Estimates, from a fitted model

Columns: ML-estimated band gap [eV]; ML-estimated dielectric constant; ML-estimated shear modulus [gigapascals]; ML-estimated volume modulus [GPa]
Mg0.95Ba0.05Cd2Hg2Se5 = 1.23, 13, 15, 48.1
Bi3Te2PO11 = 3.41, 28, 27, 57
K2Te0.99Au0.01 = 2.11, 5.6, 6.9, 14.8
intermetallic EuZn0.3Mg1.7Bi2 = 0.16, 18, 22, 35.3
Na5Nd3HfHgS10 = 2.67, 16, 24, 44.9
Ba2AsN3 = 2.35, 17, 34, 77
CsPb0.68Sn0.32I3 (cesium lead tin iodide) = 1.40, 27, 7.3, 13.7
MoH6C2S1.2Te0.8NO = 1.91, 6.2, 9, 15.7
Er0.85Gd0.15Bi2BrO4 = 2.40, 22, 37, 75
K2SnGeBr6 = 2.44, 14, 6.2, 13.5
Al0.53Ga0.47P = 2.39, 10, 51, 88
Ba0.94Sr0.06SnO3 (barium strontium tin oxide) = 3.33, 20, 100, 170
Co2Ge2S7 = 1.63, 10, 25, 36.9
SrH2I2O = 4.84, 7.6, 10, 19.4
monoclinic GeSb [C2/m, #12] = 0.71, 17, 21, 34.4
Ba0.25Sr0.75Te (barium strontium telluride) = 3.34, 10, 21, 35.6